a-Si0.91Mg0.09O1.057N0.569
functional: ML-r2SCAN
remark: a learned potential made the glass
estimated band gap (tail states included): 3.62 eV

a-(Y2O3)0.379(La2O3)0.345(SiO2)0.276
functional: ML-r2SCAN
remark: a learned potential made the glass
estimated band gap (tail states included): 4.13 eV

a-Ga12As19Se69 (at.%)
functional: ML-r²SCAN+D3
remark: a learned potential made the glass
estimated Eg (without band tails): 1.48 eV

a-Ge15As10S75 (at.%)
functional: ML-r²SCAN+D3
remark: a learned potential made the glass
estimated Eg (without band tails): 2.39 eV

a-Y0.6Si0.27Ta0.13O1.198N0.378
functional: ML-HSE06
remark: a learned potential made the glass
estimated band gap (tail states included): 4.10 eV

amorphous Ga88La8Al4 oxide
functional: ML-HSE06
remark: a learned potential made the glass
estimated band gap (tail states included): 4.30 eV

a-Si0.78Mg0.22O0.965N0.543
functional: ML-r2SCAN
remark: a learned potential made the glass
estimated band gap (tail states included): 3.46 eV

amorphous La47Sc31Si15Zr7 oxide
functional: ML-HSE06
remark: a learned potential made the glass
estimated band gap (tail states included): 5.20 eV

a-La23Si18.1O35.3N23.6
functional: ML-HSE06
remark: a learned potential made the glass
estimated band gap (tail states included): 3.86 eV

a-Si0.5Al0.5O1.5N0.167
functional: ML-r2SCAN
remark: a learned potential made the glass
estimated band gap (tail states included): 3.86 eV

amorphous As40Ge4Ga5S51
functional: ML-HSE06
remark: a learned potential made the glass
estimated Eg (without band tails): 2.35 eV

amorphous Si87Sc13 oxynitride with 11% N
functional: ML-r2SCAN
remark: a learned potential made the glass
estimated band gap (tail states included): 3.73 eV

a-Ge11As14Sb36Te13Se26 (at.%)
functional: ML-HSE06
remark: a learned potential made the glass
estimated Eg (without band tails): 1.44 eV

amorphous As55La37Ta8 oxynitride with 14% N
functional: ML-r2SCAN
remark: a learned potential made the glass
estimated band gap (tail states included): 3.11 eV

a-Ge20Sb19Se61 (at.%)
functional: ML-HSE06
remark: a learned potential made the glass
estimated Eg (without band tails): 2.16 eV

a-Si15As5Sb19Te61 (at.%)
functional: ML-r²SCAN+D3
remark: a learned potential made the glass
estimated Eg (without band tails): 1.17 eV